Ba3Y2UO9 (P-3m1) by ML-r2SCAN → m*_pol (electron) 13.9 m0